Estimates from a network trained on simulations for possibly hypothetical materials.

Rh$_3$Zn$_4$Ge$_2$ (space group C222, #21) was studied in ML-r²SCAN, where its cohesive energy equals 3.72 eV/atom.
Mg$_2$Cd$_{27}$Pt$_4$Au$_3$ (space group I4$_1$/amd, #141) was studied in ML-r²SCAN, where its cohesive energy equals 2.09 eV/atom.
Within ML-r²SCAN, In2RhBe6 (space group C2/m) is found to have a cohesive energy of 3.68 eV/atom.
Within ML-r²SCAN, Mo$_2$AlP$_2$ (space group C2/m, #12) is found to have a cohesive energy of 4.86 eV/atom.
RbAgBeBr4 (space group P21/m) was studied in ML-r2SCAN+rVV10, where its cohesive energy equals 3.18 eV/atom.
Within ML-r²SCAN, AcN (space group Pm$\bar{3}$m, #221) is found to have a cohesive energy of 5.25 eV/atom.
Ba$_2$Zn$_5$CuNi$_8$Sn (space group Cm, #8) was studied in ML-r²SCAN, where its cohesive energy equals 3.41 eV/atom.
Within ML-r²SCAN, La2Cu3InGe4 (space group P-4m2) is found to have a cohesive energy of 4.26 eV/atom.